Machine-learning estimates, not calculations

m-HfO2, Ag(Hf)–Li(Hf) by ML-estimated DFT-HSE06 (remark: shallow levels aren't counted) => (5-/6-) defect level above the top of the valence band 2.9 eV
4H-SiC (P63mc), Cl(Si)–Te(C) by surrogate DFT-HSE06 => E_b (Cl(Si)′ + Te(C)× -> (Cl(Si)–Te(C))′, positive = bound) 2.87 eV